Rough figures, taken from calculations and perturbed at random.

At the approximate DFT (r2SCAN) level, the upper bound on the 3D migration barrier for migration of the Ge interstitial in zircon-type ZrSiO₄ (neutral) is 1.03 eV.
System: a defect pair of a Be dopant on a Ga site and an interstitial Li atom in zincblende gallium arsenide (F4̄3m); functional: approximate hybrid DFT (HSE06); pair binding energy for neutral defects (positive means attraction): 1.39 eV.
Checked the approximate r²SCAN+rVV10 with HSE06 band edges ΔEv (B relative to Ba₂OTe) for B(011̄2) (R3̄m) grown on Ba₂OTe(001) (P4/nmm) and got about 1.44 eV.
Approximate DFT (r2SCAN) pair binding energy for C_{O} (q = +2) + N_{O} (q = 0) ⇌ (C_{O}-N_{O}) (q = +2) (positive means attraction) for a defect pair of a C dopant on an O site and a N dopant on an O site in alpha-alumina: 3.05 eV.
For N on O's site next to a vacancy of O in HfSiO4 (I41/amd), the metastable (0/−) charge transition level above the VBM expected from approximate DFT (r2SCAN) is about 2.84 eV.
Result for ML WSSe (S side down) supported on NbS₂, approximate r²SCAN+rVV10 level, unrelaxed work of adhesion: about 0.0 J/m2.
With the approximate hybrid DFT (HSE06) functional, the pair binding energy for neutral defects (positive means attraction) for a defect pair of a Ti dopant on a Ga site and a vacant O site in beta-gallium oxide (C2/m) works out to about -1.06 eV.
With exchange and correlation described by approximate hybrid DFT (HSE06), the energy barrier for migration along [0 1 0] for Ag migration by the interstitial mechanism in InGaZnO4 (P2/m, ordered crystalline, charge +1) is 0.07 eV.
The approximate DFT (r2SCAN) prediction for the upper bound on the 3D migration barrier of Sb migration by the interstitial mechanism in GeO2 (P42/mnm, rutile, charge +5) is about 3.0 eV.
For a defect pair of an Al dopant on a Sn site and a F dopant on an O site in rutile tin dioxide, we find the approximate DFT (r2SCAN) E_rel (lowest found at r = 3.61 Å, q = 0, zero at the nearest pair) to be 0.52 eV.
Checked the approximate r²SCAN (Ansatz, on a learned potential's structure, cutoff ev: 650, mesh ang: 32) GB segregation energy E_seg per defect for a (10-15) grain boundary in Ru with C in hole 1 and C in hole 3 and O for its tight atom and got -1.49 eV.
